Estimates, from a fitted model

ML-estimated band gap [electron volts]
Ho2Hg3S2Cl8 | 3.7
Zn0.29Mn2.71O4 | 2.3
Mo<sub>2</sub>AgAs<sub>3</sub>O<sub>13</sub> (P2<sub>1</sub>/c) | 2.3
CuPd<sub>0.9</sub>Pt<sub>0.1</sub>O<sub>2</sub> | 1.1
In<sub>3</sub>LiAs<sub>2</sub>S<sub>2</sub> | 1.5
Tl<sub>2</sub>GeAs<sub>2</sub>S<sub>6</sub> | 2.0
Sc<sub>0.0824</sub>Cr<sub>1.9776</sub>Se<sub>3</sub> | 0.75
PbTl<sub>4</sub>Br<sub>6</sub> | 2.8
KHgSb<sub>0.25</sub>Bi<sub>0.75</sub>S<sub>3</sub> | 1.8
TiS3Hg (R-3c) | 1.0
Zn<sub>0.77</sub>Cd<sub>0.23</sub>Se | 2.3
Cs<sub>2</sub>Cl<sub>4</sub>O<sub>11</sub> | 6.7
KAsBr<sub>2</sub>S<sub>6</sub> | 2.2
Sr<sub>0.1</sub>Ba<sub>0.9</sub>Ag<sub>2</sub>SiS<sub>4</sub> (I222) | 2.3
TeIn0.1Ga0.9 | 1.4
Cu0.98Sb0.02O | 1.5
Ag<sub>7</sub>NbCs<sub>2</sub>Na<sub>2</sub>S<sub>8</sub> | 2.0
Sr<sub>0.7</sub>Cu<sub>0.3</sub>CdAs<sub>2</sub>O<sub>7</sub> | 3.1
P<sub>3</sub>GdSr<sub>3</sub>O<sub>12</sub> | 6.7
Cs4CdAs2Cl12 | 3.1
Tl(OH)<sub>2</sub>·H<sub>2</sub>O (Pmc2<sub>1</sub>) | 3.6
Tl0.6K0.4BiS2 | 1.0
Mo<sub>3</sub>Cu<sub>2</sub>O<sub>8</sub> (P6<sub>3</sub>mc) | 0.69
Cu2Sn0.6Si0.4S3 | 1.4
Cu5.4Mg0.6PS5F | 2.2
Mo<sub>0.02</sub>W<sub>0.98</sub>O<sub>3</sub> | 2.8
KCeBaS<sub>3</sub> | 2.5
LaH6C5O7 | 5.1
Cu<sub>1.92</sub>Ag<sub>0.08</sub>ZnSnS<sub>4</sub> | 1.5
HgCu<sub>2</sub>F<sub>4</sub> | 2.6
SnMgLi<sub>2</sub>S<sub>4</sub> | 3.2
CuIn0.8Ga0.2Se2 | 1.1